Machine-learning estimates, not calculations

hexagonal NbN(10-11)/Cu2SnTe3(121) stack / ML-estimated r²SCAN+rVV10 / separation work 2.3 J m-2
P6/mmm HfB2(0001) on Pm-3m ThRh3(100) / ML-estimated r²SCAN+rVV10 / separation work 6.12 J m-2
HfB2(10-11)/NbAu2(10-11) stack / ML-estimated r²SCAN+rVV10 / separation work 3.3 J m-2
V3B2(100)/GaO2H(100) stack / ML-estimated r²SCAN+rVV10 (remark: this method failed a lab check: work of separation) / separation work 1.43 J m-2
Ag(001)/TiO2-terminated BaTiO3(001) interface / ML-estimated r²SCAN+rVV10 (remark: this method failed a lab check: a work of adhesion's change between two substrates) / ideal work of separation (W_sep) 1 J m-2
Hf3Ge2(110)/K3OI(110) stack / ML-estimated r²SCAN+rVV10 (remark: this method failed a lab check: work of separation) / separation work 0.42 J m-2
NbSe2(0001)/CrB(021) stack / ML-estimated r²SCAN+rVV10 / separation work 2.63 J m-2
TaN(11-20) (P-62m)/MgPd(100) stack / ML-estimated r²SCAN+rVV10 / separation work 2.61 J m-2
Cu(110)/Cs2PtCl6(110) stack / ML-estimated r²SCAN+rVV10 (remark: this method failed a lab check: work of separation) / separation work 0.61 J m-2
P4mm BaTiO3(100) on Pm-3m TlCl(110) / ML-estimated r²SCAN+rVV10 / separation work 0.7 J m-2
PaAs(100)/VRh3(110) stack / ML-estimated r²SCAN+rVV10 / separation work 3.99 J m-2
ZrSe3(001)/CaWO4(001) stack / ML-estimated r²SCAN+rVV10 / separation work 0.3 J m-2
Zr5Te4(100)/ThTe(110) stack / ML-estimated r²SCAN+rVV10 / separation work 0.88 J m-2
Mg(0001)/TbHg(100) stack / ML-estimated r²SCAN+rVV10 / separation work 1.71 J m-2
P63/mmc Nb2GaC(0001) on R-3m B13C2(0001) / ML-estimated r²SCAN+rVV10 / separation work 5.03 J m-2
LaPd3(110)/Ba2ZnAs2(110) stack / ML-estimated r²SCAN+rVV10 (remark: this method failed a lab check: work of separation) / separation work 1.57 J m-2
HfSi2(010)/SrTe(100) stack / ML-estimated r²SCAN+rVV10 (remark: this method failed a lab check: work of separation) / separation work 0.67 J m-2
ZrTe(10-10)/Ti5Si3(0001) stack / ML-estimated r²SCAN+rVV10 / separation work 1.61 J m-2
TiAl(101) on SnO(001) (litharge structure) / ML-estimated r²SCAN+rVV10 (remark: this method failed a lab check: a work of adhesion's change between two substrates) / ideal work of separation (W_sep) 1.04 J m-2
Ag(111)/rhombohedral Ga2O3(0001) stack / ML-estimated r²SCAN+rVV10 (remark: this method failed a lab check: work of separation) / separation work 1.2 J m-2
TaC(100)/Ti2AlN(10-10) stack / ML-estimated r²SCAN+rVV10 / separation work 1.64 J m-2
Ti(0001)/corundum-type Al2O3(11−20) interface / ML-estimated r²SCAN+rVV10 (remark: this method failed a lab check: a work of adhesion's change between two substrates) / ideal work of separation (W_sep) 2.73 J m-2
C2/m Ni3Sn4(100) on Pnma CaTiO3(010) / ML-estimated r²SCAN+rVV10 (remark: this method failed a lab check: work of separation) / separation work 1.34 J m-2
PtGeSe(010)/ZnGa2O4(100) stack / ML-estimated r²SCAN+rVV10 / separation work 1.34 J m-2